Surrogate-model predictions for real and hypothetical materials (not simulated directly)

ML-r2SCAN with HSE06 band edges run on triclinic Li8Ta2O9 in P-1, Ti_Ta (remark: further charges may be stable) finished: transition level ε(-/0) measured from the VBM = 1.3 eV